Surrogate-model predictions for known or invented materials:

ML-r²SCAN gives KPu2Ir2O12 in Fmmm a reflectance (550 nm) of 27.8 %.
ML-r²SCAN predicts that CsV2OSe2 in P4/mmm has a reflectance (550 nm) of 25.7 %.
ML-r²SCAN+rVV10 predicts that Pd4PTe3 in I4/mmm has a reflectance (550 nm) of 67.6 %.
ML-r²SCAN gives Tb9Hf2Zr6Si21W3 in P4/n a reflectance (550 nm) of 48.5 %.
ML-r²SCAN gives La2AgPdGe2 in P3m1 a reflectance (550 nm) of 39.0 %.
ML-r²SCAN gives BaZn3InNi5Au2 in P-3m1 a reflectance (550 nm) of 55.9 %.
ML-r²SCAN gives Zr7Al13Ga7Cu14Mo2 in P31m a reflectance (550 nm) of 52.9 %.
ML-r²SCAN gives Co2Cu3Ge2 in Immm a reflectance (550 nm) of 53.3 %.
ML-r²SCAN gives Sm4MnCo7P7Rh in I4/mmm a reflectance (550 nm) of 45.7 %.
ML-r²SCAN predicts that La2Nb3O9 in Imma has a reflectance (550 nm) of 7.0 %.
ML-r²SCAN gives Sr2Zn3AlSi4 in P-4m2 a reflectance (550 nm) of 49.8 %.
ML-r²SCAN+rVV10 gives Sb4GeS3 in I4/mmm a reflectance (550 nm) of 63.1 %.
ML-r²SCAN gives Cr4MnCu in P4/mmm a reflectance (550 nm) of 48.9 %.
ML-r²SCAN gives Ni4CuBi2 in P2_1/m a reflectance (550 nm) of 53.8 %.
ML-r²SCAN gives Y2Ag3Ni in R-3m a reflectance (550 nm) of 59.9 %.
ML-r²SCAN predicts that Pr2Ga8Cu3Rh3 in P4/mmm has a reflectance (550 nm) of 55.0 %.